Approximate values from a learned model for materials that may not exist (not first-principles results):

Compound	Symmetry	Functional	Remark	Result
Ti2CCl2/single-layer tin monoxide junction	-	ML-r2SCAN+rVV10 with HSE06 band edges	this method failed a lab check	Schottky barrier to the conduction band 2.63 eV
AlMo6Ge	P-4m2	ML-r²SCAN	-	B_0 243 GPa
Cu3Au(111) in contact with corundum-type indium oxide (0001)	-	ML-r2SCAN+rVV10	this method failed a lab check	ideal work of separation 1.31 J m-2
tin(100) in contact with beryllium aluminate (101)	-	ML-r2SCAN+rVV10 with HSE06 band edges	-	Schottky barrier to the conduction band 4.57 eV